Estimates for ideal, clean interfaces

P-6m2 MoC(10-10) on Pmmn Cu3Ge(100) was studied in surrogate r2SCAN+rVV10, where its work of separation equals 2.89 J/m².

Cmcm YGe3(010) on R-3m NaInSe2(10-14) was studied in surrogate r2SCAN+rVV10 (remark: this method failed a lab check: work of separation), where its work of separation equals 1.57 J/m².